1. TaV2Mo2Ir2W (No. 216): ML-r²SCAN plasmonic quality factor −ε_1/ε_2 at 633 nm 0.02